Y4SnSb2Te (space group P2/m)
functional: ML-r²SCAN+rVV10
atomisation energy per atom including spin-orbit effects: 4.85 eV atom⁻¹

LaSc2Ru (space group P4/mmm)
functional: ML-r2SCAN
transverse sound velocity: 2.35 km/s

Pt2PdAl (space group I-4m2)
functional: ML-r2SCAN
interband ε2 at 5 eV: 5.94

SrCuZrSe3 (space group Cmcm)
functional: ML-r2SCAN
DOS at EF: 0.386 per eV per atom